Calculated results with some random noise added

Crystal	Symmetry	Case	Method	Remark	Result
garnet Y3Al5O12	-	N_O with a neighbouring V_O in charge state -1	approximate HSE06	At the highest saddle the closed shell isn't the lowest electronic state	migration barrier (along [1 -1 -1]) 3.33 eV
α-quartz SiO2	-	N_O-Na_i complex	approximate HSE06	the host may rearrange around N_O–Na_i(-2); some electrons of N_O–Na_i(-2) may be the host's own; the host may rearrange around Na_i(-1)	binding energy of the pair in charge state -2 -0.15 eV
wurtzite GaN	-	one Ca atom in place of a host Ga atom directly beside the Ga vacancy	approximate HSE06	Ca_Ga–v_Ga(+2) can rearrange into a lower defect; the host may rearrange around Ca_Ga–v_Ga(+2); Ca_Ga–v_Ga can rearrange into a lower defect	binding energy of the complex formed via Ca_Ga(+1) + v_Ga(+1) → Ca_Ga–v_Ga(+2) 2.97 eV
rhombohedral LaAlO3	R-3c	complex of substitutional hafnium on the aluminum sublattice and a vacancy on the oxygen site	approximate HSE06	-	energy released by the reaction Hf_Al(+1) + v_O(0) + 2 e⁻ → Hf_Al–v_O(-1) 0.9 eV
h-BN	-	complex of substitutional N on the B sublattice and Si in place of one B atom	approximate HSE06	-	+2/+1 charge-state transition energy above the VBM 1.34 eV
4H-SiC	-	nearest-neighbour configuration of an interstitial F atom and the F interstitial	approximate HSE06	-	complex binding energy with E_F at the conduction band's bottom -0.39 eV
beta-Ga2O3	C2/m	Be-on-Ga substitution immediately neighbouring Be substituting for Ga	approximate HSE06	the host may rearrange around Be_Ga–Be_Ga(+2); the host may rearrange around Be_Ga–Be_Ga(+1)	E(+2/+1) − E_VBM -0.26 eV
MoS2	P63/mmc	Fe migration by the interstitial mechanism, bulk 2H, charge 0, unpaired electrons: 2	approximate HSE06	By the program's test, r2SCAN's top is a crossing of two electronic states, and not a smooth saddle; In r2SCAN, at the highest saddle, 1.0 electrons are in levels that lie above the host's conduction edge or under 0.15 eV below it, so they may be the host's, and the defect may not hold this charge there	energy barrier for diffusion (excluding formation) (within the (0 0 1) plane) 0.39 eV